* PtLi₂S₃ (C2/m): ML-r²SCAN+rVV10 hole effective mass mp* 1.37 m_0
* C₉H₁₂N₆OS (P1̄), (010) surface plane, from the bulk band edges: ML-DFT-HSE06 ionization potential 5.91 eV
* H4Ge3Te5 (Pca21), (010) surface: ML-RPBE adsorption energy of atomic nitrogen at the GGA-RPBE level 1.72 eV
* β-Ga₁.₅In₀.₅O₃–β-Ga₁.₇₅In₀.₂₅O₃ heterointerface, coherently strained to (010)-oriented β-Al₀.₂₅Ga₁.₇₅O₃: an ML model of a dielectric-dependent hybrid+SOC (remark: this method failed a lab check) valence band offset Ev(β-In₀.₅Ga₁.₅O₃) − Ev(β-In₀.₂₅Ga₁.₇₅O₃) 0.08 eV